Rough figures, taken from calculations and perturbed at random.

Property: Eb (isolated defects minus complex) for (As_N-Si_Ga) (q = +1) from As_N (q = 0) + Si_Ga (q = +1); system: the As-Si pair (As_N–Si_Ga) in wurtzite GaN; approximate r2SCAN value: about 0.21 eV.
Note on migration of the Cr_Pt–V_Pt pair in Pt (Fm-3m, fcc) (remark: In r2SCAN the guest polarises the host, so that the supercell has 14 Bohr magnetons at the lowest form, and 8 at the saddle): vacancy formation energy (VFE) with approximate r2SCAN is about 0.72 eV.
Next is N on O's site next to a vacancy of O in alpha-quartz SiO2 (P3221) (remark: N_O–v_O(0) has rearranged away from the named sites), where approximate HSE06 puts the Eb (isolated defects minus complex) for neutral defects at about 1.46 eV.
The predicted Eb (isolated defects minus complex) for EF = Ev + Eg/2 for Li on Be's site next to interstitial H in wurtzite BeO (P63mc), using approximate HSE06, is 1.07 eV.
If you need the Eb (isolated defects minus complex) for neutral defects for the N-P pair (N_C–P_C) in 4H-SiC, approximate HSE06 gives 0.49 eV.
For reference, the approximate r2SCAN+rVV10 with HSE06 band edges electron Schottky barrier for Rh(001) on C(110) (diamond structure) is 4.0 eV.
Note on the Ga-on-Si substitution with 6 Ti and 2 Si neighbours in the film of the a-Ti0.50Si0.50-on-Si contact (site 4, sample 15): electron barrier height shift with approximate r2SCAN (Ansatz, on VASP's structure, k points: 4) is 0.03 eV.
For N substituting for As at the Al0.25Ga0.75As/GaAs(001) heterointerface (sheet concentration of 1.56×10¹⁴ atoms/cm²), the approximate r2SCAN energy of segregation to the interface from within GaAs is about -0.4 eV.
For Mg in place of Ge or Si at the interface of Si0.5Ge0.5 on Ge(001) (1.55×10¹⁴ per cm²) (remark: the alloy is an ordered stand-in), the approximate HSE06 solute partitioning energy from germanium into Si0.5Ge0.5 is about 0.3 eV.
For the As-H pair (As_Si–H_i) in quartz (SiO2) (P3_221), the Eb (isolated defects minus complex) for (As_Si-H_i) (q = 0) from As_Si (q = -1) + H_i (q = +1) expected from approximate r2SCAN is 3.04 eV.
In the approximate r2SCAN+rVV10 with HSE06 band edges description of WSTe on HfSe2 (remark: unreliable, as it has next to no gap), the conduction band offset (WSTe relative to HfSe2) is about 1.4 eV.
The value we adopt for the approximate r2SCAN energy of segregation to the interface from within InP of the Be-on-Ga or Be-on-In substitutional defect at the interface of In0.5Ga0.5As on (001) InP (sheet concentration of 1.43×10¹⁴ atoms/cm²) is -0.3 eV.
Evaluating the grain boundary segregation energy per defect for a Σ7(123) grain boundary in Cu with S in hole 1 and S in hole 2 with approximate LDA (Quantum ESPRESSO, on a learned potential's structure) gives about -0.94 eV.
Our approximate HSE06 estimate of the Eb (isolated defects minus complex) for neutral defects for the In-vacancy pair (In_Ga–V_O) in β-Ga2O3 is 0.27 eV.
